Estimated by a model fitted to DFT

CuAl2(211) [I4/mcm] on top of K3P(10-10) [P63/mmc] | surrogate r²SCAN+rVV10 (remark: this method failed a lab check: work of separation) | work of separation: 0.89 J/m2
ThSe2(101) [Pnma] on top of ZnTe(110) [F-43m] | surrogate r²SCAN+rVV10 | work of separation: 0.45 J/m2
WSe2(0001) [P63/mmc] on top of Ag2BaS2(0001) [P-3m1] | surrogate r²SCAN+rVV10 | work of separation: 0.5 J/m2
HfIr3(100) [Pm-3m] on top of FePt(001) [P4/mmm] | surrogate r²SCAN+rVV10 | work of separation: 7.1 J/m2
Fm-3m ScSb(100) on Fm-3m PbS(110) | surrogate r²SCAN+rVV10 (remark: this method failed a lab check: work of separation) | work of separation: 0.84 J/m2
CdTe(100) [F-43m] on top of Rb2O(100) [Fm-3m] | surrogate r²SCAN+rVV10 | work of separation: 0.53 J/m2
YGa2(0001) [P6/mmm] on top of ZrIr3(111) [Pm-3m] | surrogate r²SCAN+rVV10 | work of separation: 3.52 J/m2
Pm-3m RbMnF3(100) on R-3m KPrS2(10-14) | surrogate r²SCAN+rVV10 | work of separation: 1.05 J/m2